{"compound": "PtSb on InGaP2(110)", "method": "ML-r2SCAN with HSE06 band edges", "remark": "this method failed a lab check", "n-type SBH [eV]": 1.0}
{"compound": "LaCd3PSe3", "space_group": "R3m", "system": "P vacancy", "method": "ML-HSE06 hybrid DFT", "remark": "further charges may be stable", "acceptor ionization energy (−/0) [eV]": 1.6}
{"compound": "Ti10Sn6Al", "space_group": "P-31m", "method": "ML-r2SCAN meta-GGA", "predicted energy band gap [eV]": 0.0}
{"compound": "cubic Sr2AlRuO6", "space_group": "#225", "system": "at T = 300 K", "method": "ML-r2SCAN meta-GGA", "phonon thermal conductivity of the isotopically pure crystal [W/m·K]": 10}
{"compound": "EuSi2 on Si(111)", "method": "ML-r2SCAN with HSE06 band edges", "remark": "this method failed a lab check", "n-type SBH [eV]": 0.5}
{"compound": "junction between In0.5625Ga0.4375As and In0.6875Al0.125Ga0.1875As, (001) orientation, at the in-plane lattice constant of InP0.8125Sb0.1875", "method": "ML-HSE06 + spin-orbit coupling", "remark": "this method failed a lab check", "conduction band lineup (In0.6875Al0.125Ga0.1875As measured from In0.5625Ga0.4375As) [eV]": 0.1}
{"compound": "junction between Ba0.5Pb0.5Ti0.75Ge0.25O3 and K0.5Ag0.5TaO3, (001) orientation, at the in-plane lattice constant of La0.5Y0.5ScO3", "method": "an ML model of a dielectric-dependent hybrid + spin-orbit coupling", "remark": "this method failed a lab check", "conduction band lineup (K0.5Ag0.5TaO3 measured from Ba0.5Pb0.5Ti0.75Ge0.25O3) [eV]": 0.3}
{"compound": "orthorhombic BaPd5Ge2 (103)", "space_group": "#71", "method": "ML-BEEF-vdW, on RPBE's structures", "BEEF-vdW nitrogen adsorption energy E_ads [eV]": 0.9}
{"compound": "CoNiSi", "space_group": "Pnma", "method": "ML-r2SCAN meta-GGA", "unscreened plasma frequency [eV]": 2.7}
{"compound": "VO(SeO4)", "space_group": "P-1", "method": "ML-r2SCAN+U+rVV10", "remark": "without LO-TO splitting", "highest optical phonon frequency at Γ [1/cm]": 975}
{"compound": "rhombohedral Ta3Ti9Ni4C4", "space_group": "#166", "method": "ML-r2SCAN meta-GGA", "rigidity modulus [GPa]": 97}
{"compound": "monoclinic Be2Sn2As3P", "space_group": "#5", "method": "ML-HSE06 hybrid DFT", "high-frequency dielectric constant": 10}
{"compound": "tetragonal Fe2MnAl (103)", "space_group": "#139", "method": "ML-r2SCAN meta-GGA", "surface formation energy [J m-2]": 2.1}
{"compound": "junction between Zn0.9375Mg0.0625Te and Hg0.6875Mg0.3125Se, (001) orientation, at the in-plane lattice constant of ZnS0.0625Te0.9375", "method": "ML-HSE06 + spin-orbit coupling", "remark": "this method failed a lab check", "conduction band lineup (Hg0.6875Mg0.3125Se measured from Zn0.9375Mg0.0625Te) [eV]": -1.6}
{"compound": "orthorhombic SrGa2Te4", "space_group": "#55", "method": "ML-r2SCAN and r2SCAN+rVV10", "static k value": 13}
{"compound": "orthorhombic magnesium metagermanate (MgGeO3)", "space_group": "#63", "system": "substitutional platinum on the germanium site", "method": "an ML model of the study of a defect (r2SCAN, against HSE06's band edges)", "remark": "further charges may be stable", "defect formation energy (DFE) with EF at the center of the band gap, under defect-favoring growth conditions [eV]": 0.2}